Estimates, from a fitted model

For each compound: ML-estimated formation enthalpy [eV/at.]; ML-estimated melting point [kelvin]; ML-estimated highest optical phonon frequency [wavenumbers]; ML-estimated bulk modulus [GPa]; ML-estimated Debye temperature [K]
N4SeBr4O2: 0.05 300 1463 8.9 130
VGdTe4: -0.83 1304 259 36.0 169
TlAuCl6: -0.55 436 370 12.6 123
NbSi: -0.64 2428 459 196 528
KCeCs2Cl6: -2.48 1054 252 18.2 167
Rb2SeS4: -0.71 582 466 14.7 174
Mg2N3: -0.37 1208 1472 87 615
Ge4As2O7 (#160): -1.51 993 800 40.6 315